At the ML-r2SCAN+rVV10 level, MoSi2(001) on top of YAlO3(100) (remark: this method failed a lab check) shows a work of separation of 1.66 J m⁻².
At the ML-r2SCAN+rVV10 level, BeSe(110) on top of ZrSi2(021) (remark: this method failed a lab check) shows a work of separation of 0.69 J m⁻².